Estimates for ideal, clean interfaces

Within surrogate r2SCAN+rVV10, C49 ZrSi2 (010) covered by WC-type ZrTe (10-10) is found to have an interfacial work of separation of 2.1 J/m^2.
Within surrogate r2SCAN+rVV10, α-W (110) covered by monoclinic Ni3Sn4 (20-1) is found to have an interfacial work of separation of 3.5 J/m^2.
P-3m1 TiTe2(0001) on Pm-3m YPd3(111) was studied in surrogate r2SCAN+rVV10, where its interfacial work of separation equals 1.5 J/m^2.
D03 LaMg3 (100) covered by orthorhombic V2C (110) was studied in surrogate r2SCAN+rVV10, where its interfacial work of separation equals 2.8 J/m^2.
Within surrogate r2SCAN+rVV10, bct Pa (110) covered by B2 ErMg (100) is found to have an interfacial work of separation of 2.6 J/m^2.
Within surrogate r2SCAN+rVV10, bcc Mo (100) covered by cubic YMg (111) is found to have an interfacial work of separation of 3.2 J/m^2.
Within surrogate r2SCAN+rVV10, a film of Ag (001) on MgTiO3 (0001) (remark: this method failed a lab check: a work of adhesion's change between two substrates) is found to have an interfacial work of separation of 0.7 J/m^2.
Pm-3m TbMg(100) on P63/mmc Ta2GaC(0001) was studied in surrogate r2SCAN+rVV10, where its interfacial work of separation equals 3.3 J/m^2.
Within surrogate r2SCAN+rVV10, Im-3m Mo(110) on I-42d CuPN2(100) (remark: this method failed a lab check: work of separation) is found to have an interfacial work of separation of 3.5 J/m^2.
D03 LaMg3 (111) covered by trigonal V6C5 (0001) was studied in surrogate r2SCAN+rVV10, where its interfacial work of separation equals 3.3 J/m^2.
Pnma HfSi(001) on P4/mbm Hf3Ge2(100) was studied in surrogate r2SCAN+rVV10, where its interfacial work of separation equals 4.7 J/m^2.
tetragonal Fe2B (101) covered by WC-type MoP (10-10) was studied in surrogate r2SCAN+rVV10, where its interfacial work of separation equals 3.6 J/m^2.